Calculated results with some random noise added

approximate HSE06 predicts that Al on Hf's site next to Ba on Hf's site in monoclinic HfO2 (remark: the host may rearrange around Al_Hf–Ba_Hf(0); the host may rearrange around Ba_Hf(0)) has a neutral complex dissociation energy of 2.07 eV.

approximate HSE06 predicts that a single S atom replacing As immediately neighbouring one Si atom in place of a host As atom in zinc-blende GaAs has a binding energy with the Fermi level at the valence band's top of 0.6 eV.